ML estimates for real and hypothetical materials (not simulated directly):

ML-HSE06 with spin–orbit coupling run on Zn0.5Hg0.5S–In0.0625Al0.875Ga0.0625As heterointerface grown on AlP(001) (remark: this method failed a lab check) finished: valence band offset (Hg0.5Zn0.5S relative to In0.0625Al0.875Ga0.0625As) = -0.73 eV
ML-HSE06 with spin–orbit coupling run on silicon–Ge0.25Si0.75 heterointerface grown on Si0.25Ge0.75(001) (remark: this method failed a lab check) finished: valence band offset (Si relative to Si0.75Ge0.25) = -0.12 eV
ML-HSE06 with spin–orbit coupling run on Ga0.625In0.375As–Ga0.0625Al0.9375P heterointerface grown on GaAs(001) (remark: this method failed a lab check) finished: valence band offset (In0.375Ga0.625As relative to Al0.9375Ga0.0625P) = 1.01 eV
ML-HSE06 with spin–orbit coupling run on In0.625Ga0.375As/ZnS0.3125Se0.125Te0.5625 on InP(001) (remark: this method failed a lab check) finished: valence band offset (In0.625Ga0.375As relative to ZnS0.3125Se0.125Te0.5625) = 0.36 eV
ML-HSE06 with spin–orbit coupling run on Ga0.875In0.125As–Ga0.5625In0.4375Sb heterointerface grown on GaAs(001) (remark: this method failed a lab check) finished: valence band offset (In0.125Ga0.875As relative to In0.4375Ga0.5625Sb) = -1.23 eV
ML-HSE06 with spin–orbit coupling run on In0.25Ga0.75P0.375Sb0.625–In0.1875Al0.75Ga0.0625As0.25Sb0.75 heterointerface grown on GaSb(001) (remark: this method failed a lab check) finished: valence band offset (In0.25Ga0.75P0.375Sb0.625 relative to In0.1875Al0.75Ga0.0625As0.25Sb0.75) = 0.28 eV
ML-HSE06 with spin–orbit coupling run on In0.375Al0.5Ga0.125P–Ga0.625In0.375P heterointerface grown on GaAs(001) (remark: this method failed a lab check) finished: valence band offset (In0.375Al0.5Ga0.125P relative to In0.375Ga0.625P) = -0.28 eV
ML-HSE06 with spin–orbit coupling run on In0.3125Al0.375Ga0.3125As/GaAs on GaAs(001) (remark: this method failed a lab check) finished: valence band offset (In0.3125Al0.375Ga0.3125As relative to GaAs) = -0.08 eV